Task: estimate the ML-r2SCAN + spin-orbit coupling result for Ag2Pd(SO4)2 (P-1).
Answer: spin-splitting parameter α of the valence band 0.000 eV Å

Task: estimate the ML-r2SCAN + spin-orbit coupling result for HgH5C4N3ClF (Pnma).
Answer: spin-splitting parameter α of the valence band 0.000 eV Å

Q: What does ML-r2SCAN + spin-orbit coupling give for C9H11NO4S (P21)?
A: The spin-splitting parameter α of the valence band is 0.015 eV Å.

Q: What does ML-r2SCAN + spin-orbit coupling give for Fr3LiZn2H8 (P-3m1)?
A: The spin-splitting parameter α of the valence band is 0.000 eV Å.

Task: estimate the ML-r2SCAN + spin-orbit coupling result for HgGaInSe4 (I-4).
Answer: spin-splitting parameter α of the valence band 0.094 eV Å

Q: What does ML-r2SCAN + spin-orbit coupling give for Ca2ZnP2 (Cmc2_1)?
A: The spin-splitting parameter α of the valence band is 0.105 eV Å.

Q: What does ML-r2SCAN + spin-orbit coupling give for InAs3S6 (Pnnm)?
A: The spin-splitting parameter α of the valence band is 0.000 eV Å.

Q: What does ML-r2SCAN + spin-orbit coupling give for CsSH (P2_1/m)?
A: The spin-splitting parameter α of the valence band is 0.000 eV Å.